Predictions of a model fitted to DFT (not calculations)

[ML-DFT-r2SCAN] trigonal Sr₂Zr₆C₅ (P3̄m1, No. 164), (0001) surface: surface energy γ = 0.49 J/m²
[ML-r2SCAN+rVV10] triclinic TlTiKCs₂O₂F₄ (P1̄, No. 2), (011) surface: surface energy γ = 0.30 J/m²